amorphous Zr58Bi31Hf11 oxide by ML-r2SCAN+rVV10 (remark: a learned potential made the glass) => formation energy -3.0 eV/atom
largely disordered Al3Os/SiO2 interface by ML-r2SCAN (remark: a learned potential made the glass; this method failed a lab check) => effective work function 3.9 eV
amorphous Al36As9Te45S10 by ML-r2SCAN+rVV10 (remark: a learned potential made the glass) => formation energy -0.4 eV/atom
Ca3Ga2N4 (space group C2/c), Na on Ca's site, in the growth that favours it most by ML-r2SCAN with HSE06 band edges (remark: further charges may be stable) => formation energy with Fermi level in mid gap 0.3 eV
monoclinic Sr2MnOS3 (space group P2, monoclinic), Sm_Mn center by ML-r2SCAN with HSE06 band edges (remark: further charges may be stable; 4f levels left out) => transition level above valence band (0/-1) 0.8 eV
crystalline W3Rh/HfO2 interface, with 4.5 O/nm² at the interface by ML-r2SCAN (remark: a learned potential made the glass) => unrelaxed work of separation 2.9 J/m²
La8CuNi3O16 (space group C2/m) by ML-r2SCAN+U => estimated band gap 1.3 eV
R3m Ga3PO7(11-20)/P3121 BiPO4(10-10) heterojunction by ML-r2SCAN+rVV10 with HSE06 band edges => valence offset (film less substrate) -0.3 eV
trigonal Nb3SeICl6 (space group P3m1, trigonal) by ML-r2SCAN+rVV10 => hole mass 8 m_e
Cr(110)/andalusite-type Al2SiO5(001) by ML-r2SCAN+rVV10 (remark: this method failed a lab check) => work of separation 1.5 J/m²
Zr2Zn6RuO7 (space group P21) by ML-r2SCAN => energy of formation -1.9 eV/atom
β-Al1.5In0.25Ga0.25O3/β-Ga0.75Al1.25O3 interface grown on β-Al0.5Ga1.5O3(−201) by an ML model of a dielectric-dependent hybrid + spin-orbit coupling (remark: this method failed a lab check) => electron barrier from the first layer into the second 0.0 eV
hexagonal HfP (hafnium monophosphide) (space group P-62m, hexagonal) by ML-r2SCAN+rVV10 (remark: without LO-TO splitting) => top optical phonon 402 cm-1
monoclinic Sc2V3Ge4 (space group P21/c, monoclinic) by ML-r2SCAN => plasma frequency 1.8 eV
monoclinic YSc3O6 (space group P21/m, monoclinic), Hf_Y center by ML-r2SCAN with HSE06 band edges (remark: further charges may be stable) => transition level above valence band (+1/0) 4.1 eV
monoclinic Rb2(HF)(AsF4)F (space group Cm, monoclinic) by ML-r2SCAN => mean electron mass 1.7 m_e